Estimated by a model fitted to DFT

Q: What does ML-HSE06 give for the P_Te-F_i complex in sphalerite ZnTe?
A: The charge-neutral pair binding energy is 1.12 eV.

Task: estimate the ML-predicted HSE06 result for a complex of a Mg_C substitution and an extra, interstitial N atom in 4H-SiC.
Answer: neutral-state association energy 2.12 eV

Task: estimate the ML-HSE06 result for migration of interstitial aluminum in In2O3 [Ia-3] (bixbyite, charge +1).
Answer: rate-limiting migration barrier 1.37 eV

Q: What does surrogate HSE06 give for a Cl interstitial beside Si on the Ge site in diamond-cubic Ge?
A: The fixed-charge binding energy for Si_Ge(0) + Cl_i(0) → Si_Ge–Cl_i(0) is 0.22 eV.

Task: estimate the surrogate HSE06 result for substitutional S on the P sublattice next to a Se atom occupying a P site in zinc-blende GaP.
Answer: pair binding energy for a Fermi level at the valence band's top -0.34 eV

Task: estimate the ML-estimated HSE06 result for one Ag atom in place of a host Si atom in the first coordination shell of a single Sc atom replacing Si in Si-I.
Answer: fixed-charge binding energy (q = +1) 1.68 eV

Task: estimate the ML-HSE06 result for B on Zr's site next to Y on Zr's site in monoclinic ZrO2 (remark: shallow levels aren't counted).
Answer: transition level for 0/-2 relative to the VBM 1.42 eV

Q: What does ML-predicted HSE06 give for substitutional yttrium on the silicon sublattice next to a hydrogen interstitial in low quartz (SiO2)?
A: The pair binding energy at total charge -2 is -0.48 eV.

Task: estimate the ML-predicted HSE06 result for Cd on Mg's site next to a vacancy of O in periclase (MgO).
Answer: complex binding energy with E_F at the conduction band's bottom 1.33 eV

Task: estimate the ML-r2SCAN result for interstitially diffusing Fe [+2] in Si3N4 (β-phase).
Answer: kinetic barrier to long-range diffusion 0.35 eV

Q: What does ML-predicted HSE06 give for a complex of Sb at a Ca site and a missing Ca atom in CaF2 [Fm-3m]?
A: The energy released by the reaction Sb_Ca(+1) + v_Ca(-2) → Sb_Ca–v_Ca(-1) is 0.92 eV.

Task: estimate the surrogate HSE06 result for the W_In substitutional defect paired with Ni on the In sublattice at nearest-neighbour distance in In0.5Ga0.5As, with In and Ga in alternate (001) planes (the real alloy is mostly random).
Answer: association energy for Ni_In(-1) + W_In(+2) → Ni_In–W_In(+1) 0.42 eV